Estimated by a model fitted to DFT

R-3c FeBO₃(10-14) covered by Fm-3m LaTe(100)
functional: ML-predicted r²SCAN+rVV10
remark: this method failed a lab check: work of separation
ideal work of separation: 1.36 J/m²

I4/mcm Ni2B(211) on Fm-3m TaN(100)
functional: ML-predicted r²SCAN+rVV10
ideal work of separation: 3.49 J/m²

Pnma TiB(101) covered by P6₃/mmc Hf(0001)
functional: ML-predicted r²SCAN+rVV10
ideal work of separation: 4.97 J/m²

Pnma Ir₂Si(001) covered by P-42₁c Pd₄Se(110)
functional: ML-predicted r²SCAN+rVV10
ideal work of separation: 3.52 J/m²

Im-3m W(100) covered by Im-3m Li(110)
functional: ML-predicted r²SCAN+rVV10
ideal work of separation: 2.27 J/m²

Fm-3m Al(111) covered by I4/mcm Ir₃Si(110)
functional: ML-predicted r²SCAN+rVV10
ideal work of separation: 5.51 J/m²

Pnma LaInO₃(110) covered by I4₁/amd Sn(101)
functional: ML-predicted r²SCAN+rVV10
remark: this method failed a lab check: work of separation
ideal work of separation: 0.95 J/m²

film of V(110) on BaSO₄(100)
functional: ML-predicted r²SCAN+rVV10
remark: this method failed a lab check: a work of adhesion's change between two substrates
ideal work of separation: 0.97 J/m²